Machine-learning estimates (not first-principles results):

Crystal; Space group; System; Functional; WF [eV]
orthorhombic Sc2Co2Al; No. 71; (001) face; ML-r²SCAN; 2.47